Estimated by a model fitted to DFT

Formula; Case; Theory; Remark; Thermodynamic charge transition level (0/-1) from the valence band [eV]
diamond; complex of Nb at a site normally held by C and Sn at a site normally held by C at nearest-neighbour separation; ML-predicted HSE06; shallow levels aren't counted; 3.92